A fitted model's guesses for materials that may not exist (not calculations):

| compound | space group | system | theory | remark | result |
|---|---|---|---|---|---|
| Gd4CoCd | F-43m | - | ML-r2SCAN | - | incompressibility 51.5 GPa |
| Al₃FeMn₂ | #164 | (0001) face | ML-r2SCAN | - | E_vac − EF 4.07 eV |
| FeYB glass (atomic ratio Fe:Y:B = 62:17:21) | - | - | ML-r2SCAN | a learned potential made the glass | volumetric mass density 6.30 g/cm^3 |
| La₀.₅Bi₀.₅InO₃/barium zirconate interface, pseudomorphic on Ca₀.₅Pb₀.₅HfO₃(001) | - | - | an ML model of a dielectric-dependent hybrid with spin–orbit coupling | this method failed a lab check | conduction band step from La₀.₅Bi₀.₅InO₃ to BaZrO₃ 0.14 eV |
| Al₂₅Ba₃Sn₃Ti₃Zn₂ | #25 | (100) face | ML-r2SCAN | - | E_vac − EF 3.81 eV |
| Al₂Ca₃Ta₂ | #71 | diffusion of interstitial calcium, path: the easiest | ML-r2SCAN on a learned potential's paths | - | migration barrier 0.20 eV |
| tantalum disulfide/Ga₂AsP(001) metal-semiconductor junction | - | - | ML-r2SCAN with HSE06 band edges | this method failed a lab check | ΦBn 1.11 eV |
| triclinic KTe10Ti5 | P-1, triclinic | K and Ti on each other's sites, charge: 0 | ML-r2SCAN+rVV10 | - | formation energy of a close antisite pair 2.49 eV |